Surrogate-model predictions

{"formula": "lead(001)/platinum silicide (111)", "xc": "ML-r²SCAN+rVV10", "remark": "this method has passed no lab check, and failed one on pairs that react", "work of separation (WoS) [J/m^2]": 1.4}
{"formula": "P-3m1 Ta2C(01-11) on Pnma LaCrO3(100)", "xc": "ML-r²SCAN+rVV10", "remark": "this method failed a lab check: work of separation", "work of interfacial separation [J/m^2]": 2.8}
{"formula": "film of bismuth ruthenate (111) on MgPSe3(0001)", "xc": "ML-r²SCAN+rVV10", "remark": "this method failed a lab check: work of separation", "work of interfacial separation [J/m^2]": 0.64}
{"formula": "film of silver indium telluride (001) on lithium fluoride (100)", "xc": "ML-r²SCAN+rVV10", "work of interfacial separation [J/m^2]": 0.15}
{"formula": "film of Si2CN4(100) on Cu2ZnSiTe4(110)", "xc": "ML-r²SCAN+rVV10", "work of interfacial separation [J/m^2]": 0.81}
{"formula": "film of scandium fluoride (100) on beryllium sulfide (110)", "xc": "ML-r²SCAN+rVV10", "work of interfacial separation [J/m^2]": 0.82}
{"formula": "Pm-3m Pd3Sn(111) on P63/mmc Ti3AlC2(0001)", "xc": "ML-r²SCAN+rVV10", "work of interfacial separation [J/m^2]": 4.22}
{"formula": "film of strontium hafnate (010) on strontium titanate (110)", "xc": "ML-r²SCAN+rVV10", "work of interfacial separation [J/m^2]": 1.61}
{"formula": "film of tin(100) on dititanium oxide (0001)", "xc": "ML-r²SCAN+rVV10", "work of interfacial separation [J/m^2]": 2.95}
{"formula": "P4/mmm BaNb4O6(100) on Fm-3m PbS(100)", "xc": "ML-r²SCAN+rVV10", "remark": "this method failed a lab check: work of separation", "work of interfacial separation [J/m^2]": 1.65}
{"formula": "film of Co2MnSi(111) on tantalum nitride (10-10) (P-6m2)", "xc": "ML-r²SCAN+rVV10", "work of interfacial separation [J/m^2]": 2.99}
{"formula": "film of tetragonal molybdenum dioxide (001) on fcc cobalt(110)", "xc": "ML-r²SCAN+rVV10", "work of interfacial separation [J/m^2]": 2.06}
{"formula": "film of Nb2AlC(10-10) on NbIr3(110)", "xc": "ML-r²SCAN+rVV10", "work of interfacial separation [J/m^2]": 3.44}
{"formula": "film of OsAs2(101) on TcP3(100)", "xc": "ML-r²SCAN+rVV10", "work of interfacial separation [J/m^2]": 2.3}
{"formula": "film of HfMo2(110) on lanthanum gallate (001)", "xc": "ML-r²SCAN+rVV10", "remark": "this method failed a lab check: work of separation", "work of interfacial separation [J/m^2]": 3.2}
{"formula": "Pm-3m FeRh(110) on Pm-3m SrMg(110)", "xc": "ML-r²SCAN+rVV10", "work of interfacial separation [J/m^2]": 2.28}